Output of a DFT surrogate for known or invented materials

ML-r2SCAN predicts that the (0001) surface of Ba4H6S (P63mc) has a surface formation energy of 0.41 J m⁻².

ML-r²SCAN+rVV10 gives DyP4Sb3 (P6_3/mmc, #194) (remark: 4f levels left out) an estimated energy gap of 0.00 eV.